Approximate values from a learned model for known or invented materials (not calculations):

Within ML-r2SCAN+rVV10 with HSE06 band edges, a NiAl(110) coating on α-cristobalite-structured SiO2(111) is found to have a φBn of 4.49 eV.